Surrogate-model predictions

| Compound | Symmetry | Case | Theory | Remark | Result |
|---|---|---|---|---|---|
| 4H-SiC | P63mc | Cl substituting for C next to a Li interstitial | ML-HSE06 | shallow levels aren't counted | ε(0/-1) measured down from the conduction band edge 0.03 eV |
| h-BN | - | Sc occupying one B site immediately neighbouring the Mg_B substitutional defect | ML-HSE06 | shallow levels aren't counted | transition level below conduction band (+1/0) 4.15 eV |
| rutile SnO2 | P42/mnm | As on Sn's site next to Li on Sn's site | surrogate HSE06 | shallow levels aren't counted | transition level below conduction band (+2/+1) 2.62 eV |
| wurtzite ZnO | P63mc | nearest-neighbour configuration of a single Sn atom replacing Zn and an extra Zn atom between lattice sites | ML-estimated HSE06 | shallow levels aren't counted | CBM-referenced depth of ε(+4/+2) 1.08 eV |